{"formula": "a-Si0.77Sc0.14Ta0.06Ti0.03O1.08N0.58", "xc": "an ML model of a learned potential", "density [g/cm³]": 3.1}
{"formula": "a-Te44As25Sb15Ge9Se7", "xc": "an ML model of a learned potential", "density [g/cm³]": 5.4}
{"formula": "a-Mg0.53Sc0.27Al0.12La0.08O0.88N0.23", "xc": "an ML model of a learned potential", "density [g/cm³]": 3.6}
{"formula": "a-Se42As30S28", "xc": "an ML model of a learned potential", "density [g/cm³]": 3.7}
{"formula": "a-As42S28Si17Te13", "xc": "an ML model of a learned potential", "density [g/cm³]": 3.4}
{"formula": "amorphous As92Sc8 oxide", "xc": "an ML model of a learned potential", "density [g/cm³]": 3.5}
{"formula": "a-MgO-Al2O3-Ta2O5-SiO2 (molar ratio 59.6:15.5:8.7:16.1)", "xc": "an ML model of a learned potential", "density [g/cm³]": 3.9}
{"formula": "a-SiO2-MgO-TiO2-La2O3 (molar ratio 68.8:13.8:11.6:5.8)", "xc": "an ML model of a learned potential", "density [g/cm³]": 2.9}
{"formula": "a-Si0.69La0.31O1.66N0.12", "xc": "an ML model of a learned potential", "density [g/cm³]": 3.7}
{"formula": "a-Si0.6Al0.34Y0.06O1.54N0.17", "xc": "an ML model of a learned potential", "density [g/cm³]": 2.7}
{"formula": "amorphous Te20As7Se73", "xc": "an ML model of a learned potential", "density [g/cm³]": 4.6}
{"formula": "a-Se46S27Si14Sb13", "xc": "an ML model of a learned potential", "density [g/cm³]": 3.5}
{"formula": "a-As48S47Se5", "xc": "an ML model of a learned potential", "density [g/cm³]": 3.3}
{"formula": "a-Si0.71Al0.29O1.01N0.57", "xc": "an ML model of a learned potential", "density [g/cm³]": 2.7}
{"formula": "a-As80Si20", "xc": "an ML model of a learned potential", "density [g/cm³]": 4.1}
{"formula": "amorphous Si69La31 oxynitride with 12% N", "xc": "an ML model of a learned potential", "density [g/cm³]": 3.8}
{"formula": "a-Al0.54Mg0.46O0.7N0.38", "xc": "an ML model of a learned potential", "density [g/cm³]": 2.9}
{"formula": "amorphous La2O3-doped SiO2 (8.7 mol% La2O3)", "xc": "an ML model of a learned potential", "density [g/cm³]": 2.8}
{"formula": "a-SiO2-Ta2O5-TiO2-Y2O3 (molar ratio 77.3:8.3:12.2:2.2)", "xc": "an ML model of a learned potential", "density [g/cm³]": 3.1}
{"formula": "amorphous Ga25As6Se69", "xc": "an ML model of a learned potential", "density [g/cm³]": 4.4}
{"formula": "a-Te51As17Sb16Se16", "xc": "an ML model of a learned potential", "density [g/cm³]": 5.5}
{"formula": "amorphous As45Si37Ta18 oxide", "xc": "an ML model of a learned potential", "density [g/cm³]": 3.7}
{"formula": "a-Se31Sb27Ge23Te19", "xc": "an ML model of a learned potential", "density [g/cm³]": 5.3}
{"formula": "a-Te87Si13", "xc": "an ML model of a learned potential", "density [g/cm³]": 5.2}
{"formula": "amorphous Se54Mg46 oxide", "xc": "an ML model of a learned potential", "density [g/cm³]": 3.5}
{"formula": "amorphous S80Sr20 oxynitride with 14% N", "xc": "an ML model of a learned potential", "density [g/cm³]": 3.3}
{"formula": "a-SrO-SiO2-Al2O3 (molar ratio 56.4:41:2.6)", "xc": "an ML model of a learned potential", "density [g/cm³]": 3.7}
{"formula": "amorphous La50Si42Sc8 oxide", "xc": "an ML model of a learned potential", "density [g/cm³]": 4.7}
{"formula": "a-Si0.83Mg0.17O1.07N0.5", "xc": "an ML model of a learned potential", "density [g/cm³]": 2.6}
{"formula": "amorphous As91Ta9 oxide", "xc": "an ML model of a learned potential", "density [g/cm³]": 3.9}
{"formula": "amorphous Y54Si24Sr14Ti8 oxynitride with 30% N", "xc": "an ML model of a learned potential", "density [g/cm³]": 4.5}
{"formula": "a-Se61As23Si16", "xc": "an ML model of a learned potential", "density [g/cm³]": 3.6}